Estimates, from a fitted model

Columns: ML-estimated bulk modulus K [gigapascals]; ML-estimated volume per atom [Å³ per atom]; ML-estimated energy of formation [eV/atom]
EuGe2W2 | 111 19.18 -0.30
MnPTe3 | 28.4 28.6 -0.26
ClMg | 33.6 20.7 -1.62
Ta<sub>0.95</sub>Hf<sub>0.05</sub>C<sub>0.994</sub> | 343 11.08 -0.75
Zr(IrSn)6 | 179 18.47 -0.42
GeMo<sub>4</sub>O<sub>18</sub>Zr<sub>2</sub> | 59 15.82 -2.38
F<sub>6</sub>PtSi | 33.2 12.15 -2.49
Ca3Ti5Te3O19 | 68 13.34 -2.70
FNdO<sub>3</sub>Te | 64 15.31 -2.68
AlCHfTi (P6<sub>3</sub>/mmc, hexagonal) | 148 14.98 -0.76
Dy<sub>3</sub>Os<sub>8</sub>B<sub>5.98</sub>Si<sub>0.02</sub> | 267 13.45 -0.39
BaMgS<sub>6</sub>Si<sub>2</sub> | 36.6 23.1 -1.42
Cu<sub>6</sub>Sn<sub>4.85</sub>Pd<sub>0.15</sub> | 87 17.54 -0.07
Ge<sub>4</sub>La<sub>2</sub>LiP<sub>2</sub> (Cmmm, orthorhombic) | 70 21.3 -0.81
GeTa | 185 16.71 -0.33
Sr<sub>3</sub>MgTa<sub>2</sub>O<sub>9</sub> (strontium magnesium tantalate) | 148 12.82 -3.34